{"formula": "cubic AgBr (100) grown on hexagonal WC (10-11)", "xc": "ML-r²SCAN+rVV10", "remark": "this method failed a lab check", "work of separation [J/m²]": 2.08}
{"formula": "Cr3V(SeO4)6", "sg": "P1", "xc": "ML-r²SCAN+U", "bulk modulus [GPa]": 44.3}
{"formula": "P-3m1 PdTe2(0001) on Cmc21 ZrGeTe4(010)", "xc": "ML-r²SCAN+rVV10 with HSE06 band edges", "remark": "this method failed a lab check", "electron barrier [eV]": 0.54}
{"formula": "Ta", "sg": "P63/mmc", "case": "dilute Ru solute", "xc": "ML-DFT-r2SCAN", "heat of solution from its element [eV]": -0.80}